{"compound": "monoclinic BiO6PrSc2", "space_group": "C2/m", "method": "ML-r2SCAN meta-GGA", "mean electron effective mass [electron masses]": 1.06}
{"compound": "trigonal O16P4SnTlU2", "space_group": "P-3m1", "method": "ML-r²SCAN+U", "mean electron effective mass [electron masses]": 16.0}
{"compound": "orthorhombic Cl2F2O6S2", "space_group": "P212121", "method": "ML-r²SCAN+rVV10", "mean electron effective mass [electron masses]": 6.6}
{"compound": "tetragonal Br4TeTl2", "space_group": "I4/mmm", "method": "ML-r²SCAN+rVV10", "mean electron effective mass [electron masses]": 0.42}
{"compound": "monoclinic O6PPbV", "space_group": "P21", "method": "ML-r2SCAN meta-GGA", "mean electron effective mass [electron masses]": 6.1}
{"compound": "triclinic C12H8CuIIn4", "space_group": "P-1", "method": "ML-r²SCAN+rVV10", "mean electron effective mass [electron masses]": 0.85}
{"compound": "triclinic Br4Ga3I3Re", "space_group": "P1", "method": "ML-r²SCAN+U+rVV10", "mean electron effective mass [electron masses]": 5.6}
{"compound": "cubic double perovskite AgBr6CrCs2", "method": "ML-r²SCAN+U+rVV10", "mean electron effective mass [electron masses]": 0.67}
{"compound": "trigonal FeLaNiO6", "space_group": "P-31c", "method": "ML-r²SCAN+U", "mean electron effective mass [electron masses]": 5.0}
{"compound": "rhombohedral Ca3S8Sr3Ti", "space_group": "R-3m", "method": "ML-r²SCAN+rVV10", "mean electron effective mass [electron masses]": 2.08}
{"compound": "monoclinic AlCaGaO4", "space_group": "P21", "method": "ML-r2SCAN meta-GGA", "mean electron effective mass [electron masses]": 0.43}
{"compound": "monoclinic AgGeS3Sc", "space_group": "C2", "method": "ML-r²SCAN+rVV10", "mean electron effective mass [electron masses]": 0.67}
{"compound": "orthorhombic Fe3H4RhSe8", "space_group": "Pmn21", "method": "ML-r²SCAN+rVV10", "mean electron effective mass [electron masses]": 4.3}
{"compound": "monoclinic H3N3Sc4", "space_group": "C2/m", "method": "ML-r2SCAN meta-GGA", "mean electron effective mass [electron masses]": 0.71}
{"compound": "triclinic Bi3LuO16Ta4", "space_group": "P1", "method": "ML-r²SCAN+rVV10", "mean electron effective mass [electron masses]": 1.80}
{"compound": "Al4GeS4", "space_group": "F-43m", "method": "ML-r2SCAN meta-GGA", "mean electron effective mass [electron masses]": 0.48}
{"compound": "orthorhombic AuI5K2O15", "space_group": "Cmc21", "method": "ML-r2SCAN meta-GGA", "mean electron effective mass [electron masses]": 3.9}
{"compound": "PuOCl", "space_group": "P4/nmm", "method": "ML-r2SCAN meta-GGA", "mean electron effective mass [electron masses]": 3.7}
{"compound": "trigonal Br6CdCsY", "space_group": "P312", "method": "ML-r²SCAN+rVV10", "mean electron effective mass [electron masses]": 0.71}
{"compound": "orthorhombic tantalum oxide phosphate", "space_group": "Pnma", "method": "ML-r2SCAN meta-GGA", "mean electron effective mass [electron masses]": 0.99}
{"compound": "monoclinic NbNd2O11Si2Y", "space_group": "P21/m", "method": "ML-r2SCAN meta-GGA", "mean electron effective mass [electron masses]": 6.2}
{"compound": "orthorhombic Na3O6W", "space_group": "Cmc21", "method": "ML-r2SCAN meta-GGA", "mean electron effective mass [electron masses]": 14.1}
{"compound": "triclinic Cs2S4Zn3", "space_group": "P1", "method": "ML-r²SCAN+rVV10", "mean electron effective mass [electron masses]": 0.29}
{"compound": "monoclinic Be2F8Ti", "space_group": "C2/m", "method": "ML-r²SCAN+U+rVV10", "mean electron effective mass [electron masses]": 16.8}
{"compound": "rhombohedral BeCa4Te5", "space_group": "R-3m", "method": "ML-r²SCAN+rVV10", "mean electron effective mass [electron masses]": 0.45}
{"compound": "Ba2GeS3F2", "space_group": "Pnma", "method": "ML-r2SCAN meta-GGA", "mean electron effective mass [electron masses]": 1.28}
{"compound": "trigonal GeInPSi", "space_group": "P3m1", "method": "ML-r²SCAN+rVV10", "mean electron effective mass [electron masses]": 0.199}
{"compound": "triclinic C17H17FO2", "space_group": "P-1", "method": "ML-r²SCAN+rVV10", "mean electron effective mass [electron masses]": 7.8}
{"compound": "monoclinic BrCdIO2Ra2", "space_group": "Cm", "method": "ML-r²SCAN+rVV10", "mean electron effective mass [electron masses]": 0.35}
{"compound": "trigonal BaS3Sr2", "space_group": "P-3m1", "method": "ML-r²SCAN+rVV10", "mean electron effective mass [electron masses]": 0.44}
{"compound": "rhombohedral AuCoF6", "space_group": "R-3", "method": "ML-r2SCAN meta-GGA", "mean electron effective mass [electron masses]": 2.9}
{"compound": "orthorhombic Ga3In2P3S3", "space_group": "Pmm2", "method": "ML-r²SCAN+rVV10", "mean electron effective mass [electron masses]": 0.195}